Surrogate-model predictions

At the ML-HSE06 level, diffusing Br interstitials in the +1 charge state in ZnTe (zinc-blende) shows a rate-limiting migration barrier of 0.71 eV.

According to ML-estimated HSE06, P on the Si sublattice paired with W substituting for Si at nearest-neighbour distance in HfSiO4 [I41/amd] (remark: shallow levels aren't counted) has a transition level above valence band (+1/-1) of 5.43 eV.

According to ML-predicted HSE06, the Se_O-O_i pair in Hf0.5Zr0.5O2 in hafnia's polar orthorhombic form, with Hf and Zr in alternate (001) planes has an energy released by the reaction Se_O(+2) + O_i(0) → Se_O–O_i(+2) of 1.92 eV.

According to ML-HSE06, Bi on the C site next to Si on the C site in cubic diamond (C) (remark: shallow levels aren't counted) has a thermodynamic +2/+1 level above the valence band of 0.1 eV.

At the surrogate HSE06 level, the Br_Sb-Li_Ga complex in zinc-blende GaSb [F-43m] shows a binding energy (positive if they attract) (Br_Sb(+2) + Li_Ga(-2) → Br_Sb–Li_Ga(0)) of 1.5 eV.

According to surrogate HSE06, interstitial Zr [0] in SiO2 [P3221] (α-quartz) has a hopping barrier for long-range diffusion of 0.88 eV.

According to ML-predicted r2SCAN, Ti in interstitial configuration in the +2 charge state in BeO [P63mc] (wurtzite) has a migration barrier of 1.52 eV.

At the surrogate r2SCAN level, the S_C-V_C pair with charge 0 in SiC (3C) shows a migration barrier of 4.14 eV.